Estimated by a model fitted to DFT

ML-estimated DFT-HSE06 predicts that P on C's site next to interstitial N in C (space group Fd-3m) has a binding energy (positive if they attract) (P_C(0) + N_i(-1) → P_C–N_i(-1)) of 1.56 eV.

surrogate DFT-HSE06 gives an As–Si defect pair (As_W–Si_W) in 2H-WSe2 a binding energy (positive if they attract) (As_W(-1) + Si_W(-2) → As_W–Si_W(-3)) of -0.74 eV.

surrogate DFT-HSE06 predicts that a Ti–Cu defect pair (Ti_In–Cu_i) in bixbyite In2O3 (space group Ia-3, No. 206) has a binding energy (positive if they attract) (between neutral defects) of -0.08 eV.

ML-DFT-HSE06 predicts that a F–vacancy defect pair (F_P–V_P) in GaP has a binding energy (positive if they attract) (F_P(-2) + v_P(-1) → F_P–v_P(-3)) of 0.75 eV.

surrogate DFT-HSE06 predicts that P on Si's site next to interstitial Si in diamond cubic Si (space group Fd-3m) has a binding energy (positive if they attract) (P_Si(+1) + Si_i(-1) → P_Si–Si_i(0)) of 1.2 eV.

ML-predicted DFT-HSE06 gives an In–Be defect pair (In_Si–Be_i) in 4H-SiC (space group P63mc, No. 186) a binding energy (positive if they attract) (In_Si(-1) + Be_i(0) → In_Si–Be_i(-1)) of 0.24 eV.

surrogate DFT-HSE06 predicts that a Sr–W defect pair (Sr_La–W_Al) in rhombohedral LaAlO3 (space group R-3c, No. 167) has a binding energy (positive if they attract) (Sr_La(-1) + W_Al(0) → Sr_La–W_Al(-1)) of 0.1 eV.

estimated DFT-HSE06 predicts that a F–Cr defect pair (F_As–Cr_i) in GaAs has a binding energy (positive if they attract) (Fermi level at mid-gap) of 0.8 eV.

estimated DFT-HSE06 predicts that a Re–Y defect pair (Re_Zr–Y_Hf) in HfZrO4 (space group Pc, No. 7) (compositionally ordered alloy) has a binding energy (positive if they attract) (Re_Zr(-3) + Y_Hf(-1) → Re_Zr–Y_Hf(-4)) of -0.27 eV.

ML-predicted DFT-HSE06 gives Ga on O's site next to La on Cu's site in Cu2O (space group Pn-3m) a binding energy (positive if they attract) (Ga_O(+1) + La_Cu(+2) → Ga_O–La_Cu(+3)) of 0.01 eV.

ML-estimated DFT-HSE06 predicts that a N–Te defect pair (N_O–Te_O) in MgO has a binding energy (positive if they attract) (between neutral defects) of 0.65 eV.

ML-predicted DFT-HSE06 predicts that an As–Cl defect pair (As_Sb–Cl_Sb) in GaSb has a binding energy (positive if they attract) (As_Sb(0) + Cl_Sb(0) → As_Sb–Cl_Sb(0)) of 0.2 eV.

ML-predicted DFT-HSE06 predicts that a Mn–Te defect pair (Mn_Hf–Te_O) in ferroelectric orthorhombic HfO2 has a binding energy (positive if they attract) (between neutral defects) of 1.42 eV.

surrogate DFT-HSE06 gives a C–N defect pair (C_Al–N_O) in theta-Al2O3 (space group C2/m, No. 12) a binding energy (positive if they attract) (C_Al(+1) + N_O(0) → C_Al–N_O(+1)) of 1.13 eV.

surrogate DFT-HSE06 gives a C–Cr defect pair (C_O–Cr_i) in low quartz (SiO2) a binding energy (positive if they attract) (C_O(0) + Cr_i(+2) → C_O–Cr_i(+2)) of 2.04 eV.

surrogate DFT-HSE06 gives an As–Cl defect pair (As_Ge–Cl_i) in rutile GeO2 (space group P42/mnm, No. 136) a binding energy (positive if they attract) (As_Ge(+1) + Cl_i(+1) → As_Ge–Cl_i(+2)) of -0.27 eV.

ML-estimated DFT-HSE06 predicts that a Ba–Sr defect pair (Ba_Zr–Sr_Zr) in monoclinic ZrO2 has a binding energy (positive if they attract) (Fermi level at the host's own trapped hole's level) of 0.5 eV.

ML-DFT-HSE06 gives Sn on Ca's site next to a vacancy of Ca in CaF2 (space group Fm-3m) a binding energy (positive if they attract) (Sn_Ca(+2) + v_Ca(0) → Sn_Ca–v_Ca(+2)) of 0.5 eV.

ML-estimated DFT-HSE06 predicts that a Hf–Li defect pair (Hf_Ga–Li_i) in beta-Ga2O3 (space group C2/m, No. 12) has a binding energy (positive if they attract) (Hf_Ga(+1) + Li_i(+1) → Hf_Ga–Li_i(+2)) of -0.39 eV.

ML-DFT-HSE06 predicts that a Nb–Li defect pair (Nb_Al–Li_i) in AlN has a binding energy (positive if they attract) (Nb_Al(-2) + Li_i(+1) → Nb_Al–Li_i(-1)) of 2.04 eV.

ML-estimated DFT-HSE06 predicts that a Nb–Sc defect pair (Nb_Ti–Sc_Ti) in anatase TiO2 (space group I41/amd, No. 141) has a binding energy (positive if they attract) (Nb_Ti(+1) + Sc_Ti(+1) → Nb_Ti–Sc_Ti(+2)) of -0.01 eV.

estimated DFT-HSE06 predicts that a W–Zn defect pair (W_Zr–Zn_Si) in zircon-type ZrSiO4 has a binding energy (positive if they attract) (W_Zr(0) + Zn_Si(-2) → W_Zr–Zn_Si(-2)) of 0.28 eV.

ML-estimated DFT-HSE06 predicts that a C–N defect pair (C_La–N_O) in A-type La2O3 has a binding energy (positive if they attract) (C_La(+1) + N_O(+7) → C_La–N_O(+8)) of 1.64 eV.

estimated DFT-HSE06 predicts that Ga on Cd's site next to Zn on Cd's site in zinc-blende CdTe (space group F-43m) has a binding energy (positive if they attract) (between neutral defects) of 0.07 eV.